Machine-learned estimates follow: all values approximate what the named method would give, and none is a calculation or measurement. Some random noise has been added.

The value we adopt for the surrogate r2SCAN+rVV10 relaxed work of separation (cost per unit area of detaching the film, with the impurity on the more favourable face) of the CoAl(110)/Hf-terminated HfB2(0001) junction incorporating 7.1 atoms of H per square nanometre (remark: this method has passed no lab check, and failed one on pairs that react) is 3.0 J m⁻².
In this work, the work of adhesion (energy per area to part the interface into relaxed surfaces, leaving the impurity where the energy is lower) for the RuAl(110)/YF3(111) boundary decorated with 7.6 atoms/nm² of Mg (remark: this method failed a lab check: a work of adhesion's change between two substrates) at the surrogate r2SCAN+rVV10 level is 0.8 J m⁻².
The surrogate r2SCAN+rVV10 result for the work of separation (relaxed separated slabs minus the joined interface, per unit area, with the impurity on its preferred side) of an interface holding a sheet density of 4.2e14 H atoms per cm² between RuAl(110) and YB2(10-11) (remark: this method has passed no lab check, and failed one on pairs that react) is 2.8 J m⁻².
[surrogate DFT-r2SCAN] The work of separation (relaxed separated slabs minus the joined interface, per unit area, with the impurity on its preferred side) for La2SiO5(-101) coated with Ag(111), with an amount of Ti equivalent to 2/3 ML at the boundary (remark: not checked against measurements) is 1.3 J m⁻².
Based on surrogate DFT-r2SCAN, the interfacial work of separation (both surfaces relaxed, impurity retained by the one that binds it more strongly) for Sc2O3(110) coated with Ba(110), with Si at an areal density of 8.1 nm^-2 at the boundary (remark: not checked against measurements) is estimated at 0.8 J m⁻².
For a system consisting of Rh(111) on PdCoO2(01-12) with 11.6 B atoms per square nanometre between them (remark: this method has passed no lab check, and failed one on pairs that react), the surrogate r2SCAN+rVV10 interfacial work of separation (both surfaces relaxed, impurity retained by the one that binds it more strongly) is 2.9 J m⁻².
Note that the surrogate DFT-r2SCAN relaxed work of adhesion for a layer of Al(111) on a substrate of C49-type TiSi2(010) with 12.0 atoms of C per square nanometre sandwiched between them (remark: not checked against measurements) is 1.2 J m⁻².
Within surrogate DFT-r2SCAN, the interfacial work of separation for HfC(001) covered first with 0.92 ML of F and then with W(110) (remark: not checked against measurements) comes to about 0.90 J m⁻².
